crystal, symmetry, case, method, remark, result
a-Ge18Te11Se35S36 (at.%), -, -, ML-r2SCAN+rVV10, a learned potential made the glass, per-atom formation energy -0.09 eV per atom
sodium strontium gallium oxide (NaSrGaO3), #2, -, ML-r²SCAN, -, effective mass of holes 5.9 m0
PaTaVO6, P-31c, -, ML-r2SCAN+U, -, ion-clamped dielectric constant 5.56
lithium mercury sulfide (Li2HgS2), #139, "substitutional strontium on the mercury site, in the growth that favours it most", ML-r2SCAN with HSE06 band edges, further charges may be stable, formation energy with the Fermi level at midgap 1.63 eV
W5Si3(101) with a Pb(001) overlayer, -, -, ML-r2SCAN+rVV10, this method failed a lab check, separation work 1.76 J m⁻²
Zr3N4 (trizirconium tetranitride), #220, -, "ML-HSE06 with spin-orbit coupling where it matters, over all directions", -, electron effective mass 0.39 m0
InGaO3, P63/mmc, Ag on In's site, ML-HSE06, further charges may be stable, (1+/0) level relative to the valence band maximum 0.59 eV
Ca2Mn2AsHO9, P-1, at 300 K, ML-r2SCAN+U, -, kL (no isotope scattering) 4.9 W/m·K
ZnO/InGaN (In fraction 0.0625) heterojunction (substrate: Al0.0625Ga0.9375N(0001)), -, -, ML-HSE06 with spin–orbit coupling, this method failed a lab check, conduction band offset (In0.0625Ga0.9375N relative to ZnO) 0.18 eV
barium calcium silicide (BaCaSi), #62, "(001) slab, from the bulk band edges", ML-HSE06, -, ionization energy 2.23 eV
bilayer InTe, -, -, ML-r2SCAN+rVV10, this method failed a lab check, work of adhesion (Wad) 0.229 J m⁻²
2L-Ga2Te3, -, -, ML-r2SCAN+rVV10, this method failed a lab check, work of adhesion (Wad) 0.256 J m⁻²
Nb-ended Nb2AlC(0001) with a Cu(001) overlayer, -, -, ML-r2SCAN+rVV10, this method failed a lab check, separation work 4.33 J m⁻²
bismuth aluminum antimonide (BiAl6Sb7), #173, -, ML-r2SCAN+rVV10, -, estimated E_gap 0.76 eV
amorphous Ga63Y37 oxide, -, -, ML-r²SCAN, a learned potential made the glass, estimated bandgap with tail states 3.59 eV
LaZn(110) covered by Cu2ZnGeTe4(001), -, -, ML-r2SCAN+rVV10, this method failed a lab check, ideal work of separation (W_sep) 2.13 J m⁻²
β-Al0.75In0.25GaO3/β-Al1.5In0.5O3 on β-Al1.5In0.5O3(−201), -, -, an ML model of a dielectric-dependent hybrid with spin–orbit coupling, this method failed a lab check, valence band offset (β-Al0.75In0.25GaO3 relative to β-Al1.5In0.5O3) 0.11 eV
a-Zr66W29N5 (at.%), -, -, ML-r²SCAN, a learned potential made the glass, mass density 9.38 g/cm3
PbS(100) covered by In(101), -, -, ML-r2SCAN+rVV10, this method failed a lab check, ideal work of separation (W_sep) 0.58 J m⁻²
cobalt gallium chromium oxide (CoGaCr2O6), #146, -, ML-r2SCAN+U+rVV10, -, effective mass of holes 5.8 m0
amorphous ZrO2–Cd3Ir interface, -, -, ML-r²SCAN, a learned potential made the glass; this method failed a lab check, "effective gate work function φm,eff 3.87 eV"
CdRh2Se4, Fd-3m, Rh on Cd's site, ML-HSE06, further charges may be stable, (0/1−) level relative to the valence band maximum 0.91 eV
Os(0001) on LaAlO3(10−14) (rhombohedral perovskite structure), -, -, ML-r2SCAN+rVV10, this method failed a lab check, separation work 1.43 J m⁻²
Ge4Te2PbS5, P-1, -, ML-r²SCAN, -, static k value 18.6
GeO2 (germanium oxide), #148, "(11-20) slab, from the bulk band edges", ML-r²SCAN, -, ionization energy 9.57 eV
Sn2Cr2S7, P1, -, ML-HSE06, -, estimated E_gap 1.92 eV
Sm-Cu-In compound SmCu2In, #225, -, ML-r²SCAN, -, shear modulus G 37.5 GPa
ZrB12 on AlGaAs2(001), -, -, ML-r²SCAN, -, interfacial energy 1.50 J m⁻²
LaGaO3/CaHf0.5Sn0.5O3 heterojunction (substrate: KTaO3(001)), -, -, an ML model of a dielectric-dependent hybrid with spin–orbit coupling, this method failed a lab check, valence band offset (LaGaO3 relative to CaHf0.5Sn0.5O3) 0.65 eV
1L GeS/Rh(111), -, -, ML-r2SCAN+rVV10 with HSE06 band edges, this method failed a lab check, electron Schottky barrier 0.89 eV
Au1 Cu2 Si4, #166, -, ML-r2SCAN+rVV10, -, compression modulus 122 GPa
amorphous Si76Y12Fe12 oxynitride with 41% N, -, -, ML-r2SCAN with HSE06's shift, a learned potential made the glass; this method failed a lab check, estimated Tauc gap energy ET 4.16 eV